Surrogate-model predictions

- O<sub>3</sub>Y<sub>2</sub> (space group Ia-3), V<sub>O</sub>-mediated As<sub>O</sub> diffusion, bixbyite, 1+ charge state: ML-predicted r²SCAN migration barrier 2.26 eV
- HfO<sub>2</sub> (space group Pca2<sub>1</sub>), In<sub>i</sub> migration, polar orthorhombic, 3+ charge state: ML-predicted r²SCAN migration barrier 2.14 eV
- HfO<sub>4</sub>Si (space group I4<sub>1</sub>/amd), V<sub>O</sub>-mediated Te<sub>O</sub> diffusion, zircon-type, neutral charge state: ML-r²SCAN migration barrier 4.23 eV
- CdTe (space group F-43m), Cu<sub>i</sub> migration, zinc-blende, 2+ charge state: ML-estimated r²SCAN migration barrier 0.46 eV
- O<sub>2</sub>Ti (space group P4<sub>2</sub>/mnm), Sc<sub>i</sub> migration, rutile, 3+ charge state: estimated HSE06 migration barrier 0.63 eV
- CaF2 (space group Fm-3m), Ta migration by the interstitial mechanism, fluorite-type, charge +2: estimated r²SCAN migration barrier 2.38 eV
- OSn (space group P4/nmm), Mg<sub>i</sub> migration, tetragonal, 2+ charge state: ML-predicted r²SCAN migration barrier 0.66 eV
- C (space group Fd-3m), Mo migration by the interstitial mechanism, diamond-cubic, charge +1: estimated HSE06 migration barrier 3.01 eV
- BeO (space group P63mc), Ga migration by the vacancy mechanism, wurtzite, on Be's site, paired with a vacancy of Be, charge -1: estimated r²SCAN migration barrier 2.02 eV
- GaInO<sub>4</sub>Zn (space group P2/m), Ar<sub>i</sub> migration, ordered crystalline, neutral charge state: surrogate r²SCAN migration barrier 1.02 eV
- O<sub>2</sub>Si (space group P3<sub>2</sub>21), N<sub>i</sub> migration, α-quartz, 1+ charge state: ML-predicted r²SCAN migration barrier 1.45 eV
- ZrO2 (space group P42/nmc), Ba migration by the vacancy mechanism, tetragonal, on Zr's site, paired with a vacancy of Zr, charge -6: ML-predicted r²SCAN migration barrier 3.16 eV
- YF3 (space group Pnma), Ga migration by the interstitial mechanism, orthorhombic, charge +3: estimated r²SCAN migration barrier 1.56 eV
- CSi (space group F-43m), V<sub>Si</sub>-mediated Hf<sub>Si</sub> diffusion, 3C, 2- charge state: estimated r²SCAN migration barrier 3.78 eV
- Al<sub>5</sub>O<sub>12</sub>Y<sub>3</sub> (space group Ia-3d), Cr<sub>i</sub> migration, garnet, 3+ charge state: ML-predicted HSE06 migration barrier 1.2 eV
- AlAs (space group F-43m), V<sub>Al</sub>-mediated P<sub>Al</sub> diffusion, zinc-blende, 1- charge state: ML-r²SCAN migration barrier 2.45 eV
- Al2O3 (space group C2/m), P migration by the vacancy mechanism, θ-phase, on O's site, paired with a vacancy of O, charge -1: estimated HSE06 migration barrier 4.44 eV
- AlN (space group P6<sub>3</sub>mc), V<sub>Al</sub>-mediated Li<sub>Al</sub> diffusion, wurtzite, 5- charge state: ML-estimated r²SCAN migration barrier 2.2 eV
- InP (space group F-43m), Mn<sub>i</sub> migration, zinc-blende, neutral charge state: ML-estimated r²SCAN migration barrier 0.64 eV
- OZn (space group P6<sub>3</sub>mc), Fe<sub>i</sub> migration, wurtzite, 1+ charge state: estimated r²SCAN migration barrier 0.49 eV
- O<sub>3</sub>Sc<sub>2</sub> (space group Ia-3), V<sub>O</sub>-mediated Br<sub>O</sub> diffusion, bixbyite, 3+ charge state: ML-predicted HSE06 migration barrier 1.88 eV
- NZr (space group Fm-3m), V<sub>N</sub>-mediated Y<sub>N</sub> diffusion, rock-salt: ML-estimated r²SCAN migration barrier 3.68 eV
- O<sub>3</sub>SrTi (space group I4/mcm), Ni<sub>i</sub> migration, tetragonal, 3+ charge state: surrogate HSE06 migration barrier 2.19 eV
- In<sub>2</sub>O<sub>3</sub> (space group Ia-3), Ru<sub>i</sub> migration, bixbyite, neutral charge state: ML-HSE06 migration barrier 1.59 eV